Estimates for ideal, clean interfaces

formula, functional, remark, work of separation per unit area [J m-2]
NbAu2(10-11) with a RuB2(100) overlayer, ML-r2SCAN+rVV10, -, 3.5
SrBr2(100) with a PtAl(111) overlayer, ML-r2SCAN+rVV10, this method failed a lab check: work of separation, 0.83
cubic ZrO2(111) with a Mg(10-10) overlayer, ML-r2SCAN+rVV10, this method failed a lab check: work of separation, 0.83
TiS2(0001) with a Se(10-10) overlayer, ML-r2SCAN+rVV10, -, 0.28
LaGa2(10-11) with a Cd(10-10) overlayer, ML-r2SCAN+rVV10, -, 1.56
HfIr3(111) with a ZrIr3(110) overlayer, ML-r2SCAN+rVV10, -, 4.96
NbB2(0001) with a PrCd(110) overlayer, ML-r2SCAN+rVV10, -, 3.31
K2UO4(001) with a Li(100) overlayer, ML-r2SCAN+rVV10, this method failed a lab check: work of separation, 0.59
NdPt2(100) with a CoSi2(110) overlayer, ML-r2SCAN+rVV10, -, 3.38
YbHg(100) with a β-W(100) overlayer, ML-r2SCAN+rVV10, -, 3.23
Sr2GeSe4(010) with a FeRh(110) overlayer, ML-r2SCAN+rVV10, this method failed a lab check: work of separation, 1.38
LaAsTe(001) with a Sc2C(0001) overlayer, ML-r2SCAN+rVV10, this method failed a lab check: work of separation, 1.68
P4/mmm FePd(101) on R-3m CuRhO2(11-20), ML-r2SCAN+rVV10, this method failed a lab check: work of separation, 2.62
Pd(100) with a PaAs2(001) overlayer, ML-r2SCAN+rVV10, -, 3.51
Cu2CdGeS4(010) with a Cu2SnTe3(101) overlayer, ML-r2SCAN+rVV10, this method failed a lab check: work of separation, 0.58
CoSb3(110) with a GaSb(110) overlayer, ML-r2SCAN+rVV10, -, 1.25
Ti5Si4(001) with a ZrTe2(0001) overlayer, ML-r2SCAN+rVV10, -, 1.35
PtGe2(101) with an Au(110) overlayer, ML-r2SCAN+rVV10, -, 2.02
Pm-3m ScPt(110) on Pnma PtSi(101), ML-r2SCAN+rVV10, -, 2.95
Fddd TiSi2(010) on Fm-3m HfO2(111), ML-r2SCAN+rVV10, this method failed a lab check: work of separation, 1.11
AgScSe2(0001) with a Bi(0001) overlayer, ML-r2SCAN+rVV10, this method failed a lab check: work of separation, 0.73
Na2PtO2(011) with a MoP2(010) overlayer, ML-r2SCAN+rVV10, this method failed a lab check: work of separation, 0.7
Pm-3m YZn(111) on Pnma Cr3C(010), ML-r2SCAN+rVV10, -, 3.93
Cr(100) with a Hf3Te2(001) overlayer, ML-r2SCAN+rVV10, -, 1.01